1. Sn3O2F2 (P21/m): ML-r2SCAN+rVV10 estimated direct band gap 2.30 eV
2. MgZrS3 (I4_1/amd, #141): ML-r2SCAN+rVV10 estimated direct band gap 1.48 eV
3. SrAl2TeO6 (C2/c, #15): ML-r²SCAN estimated direct band gap 3.90 eV
4. InSbTe (P2_1/m, #11): ML-r2SCAN+rVV10 estimated direct band gap 0.69 eV
5. K2Ag2PuS4 (P-1, #2): ML-r2SCAN+rVV10 estimated direct band gap 0.42 eV
6. InCrMo2O8 (P-3m1, #164): ML-r2SCAN+U estimated direct band gap 2.81 eV
7. C6H6Au2N4Sn (C2/c): ML-HSE estimated direct band gap 2.72 eV
8. K2Tl2HgBr6 (C2/m): ML-HSE estimated direct band gap 2.90 eV
9. Co(BF4)2 (C2/c): ML-r2SCANh estimated direct band gap 4.80 eV
10. K3La3Te3Se2S4 (R3m, #160): ML-r2SCAN+rVV10 estimated direct band gap 1.05 eV
11. AgLa2O3F (P-1): ML-HSE estimated direct band gap 3.82 eV
12. MgGa2HgPdI10 (P-1): ML-HSE estimated direct band gap 1.95 eV
13. NaTlNiF6 (P4_2nm, #102): ML-HSE estimated direct band gap 3.95 eV
14. Nd5O2NS4 (P2_1/m, #11): ML-HSE06+D3 (remark: 4f levels left out) estimated direct band gap 2.35 eV
15. Sr5SSe4 (I4): ML-HSE estimated direct band gap 3.56 eV
16. ZnPa2O6 (P-3m1): ML-HSE estimated direct band gap 4.54 eV
17. Ag2MnSnSe4 (I-4, #82): ML-HSE estimated direct band gap 1.18 eV
18. Cs7Li8DyZr8S24 (P-1, #2): ML-HSE (remark: 4f levels left out) estimated direct band gap 1.32 eV
19. RbYb(BH4)4 (Pmm2, #25): ML-r²SCAN estimated direct band gap 1.02 eV
20. CsK3Sc4Mn8O24 (P1, #1): ML-r2SCAN+U estimated direct band gap 1.97 eV
21. Rb5Ag6H9 (R-3, #148): ML-r²SCAN estimated direct band gap 2.01 eV
22. C17H16N2O4S (P-1, #2): ML-r2SCAN+rVV10 estimated direct band gap 2.20 eV
23. Ca3Hf6ZnCd2Se18 (I-4c2, #120): ML-r²SCAN estimated direct band gap 1.25 eV
24. MgAl2TiO6 (P-1, #2): ML-r²SCAN estimated direct band gap 3.76 eV
25. Ir4F5Al6 (R3, #146): ML-r²SCAN estimated direct band gap 0.75 eV
26. Si4Ge3Ru2N12 (C2/m, #12): ML-r2SCANh estimated direct band gap 2.09 eV
27. Ga6PuO12 (R-3, #148): ML-HSE estimated direct band gap 2.98 eV
28. SrSe3 (Aea2, #41): ML-HSE estimated direct band gap 1.27 eV
29. Na3LiV2Ni2PtO11 (P-1, #2): ML-r2SCAN+U estimated direct band gap 2.59 eV
30. Ho2Ti2S7 (Fd-3m, #227): ML-r2SCAN+U (remark: 4f levels left out) estimated direct band gap 0.69 eV
31. LiAsN2 (Pna2_1, #33): ML-HSE estimated direct band gap 4.84 eV
32. ZnHfSiO5 (C2/c, #15): ML-r²SCAN estimated direct band gap 4.68 eV